Estimated by a model fitted to DFT

crystal; method; remark; interfacial work of separation [J/m2]
WC(11-20) on a Ba3SiO5(110) substrate; estimated r2SCAN+rVV10; this method failed a lab check: work of separation; 2
Sr(10-11) on a V3Sn(110) substrate; estimated r2SCAN+rVV10; -; 2.1